To the reader: each result here is what a machine-learned model estimates the named functional would give, not a calculation or measurement. Some random noise has been added.

For the E_b (positive if bound) for neutral defects of O on Si's site next to interstitial F in zinc-blende SiGe (F-43m, an ordered alloy), surrogate HSE yields 1.8 eV.
The surrogate HSE number for the pairing energy for neutral pair from neutral constituents (energy cost of separating the pair) of Pt on Si's site next to interstitial vanadium in diamond cubic Si (Fd-3m) is 2.2 eV.
What does surrogate HSE give for the binding energy (positive if they attract) (between neutral defects) of the C-Zn pair (C_{i}–Zn_{Ge}) in germanium? 1.6 eV.
Our surrogate HSE estimate of the sequential binding energy (energy with which the preformed neutral cluster holds one further neutral interstitial) for a single vanadium interstitial bound to a cluster of three Ga substituted next to a vacancy in diamond-cubic Ge (Fd-3m) is 2.3 eV.
The binding energy of the complex (energy released on pairing) for neutral pair from neutral constituents for H at an interstitial site neighboring Pd at an interstitial site in zinc-blende Si₀.₅Ge₀.₅ (ordered mixed crystal), according to surrogate HSE, is 1.3 eV.
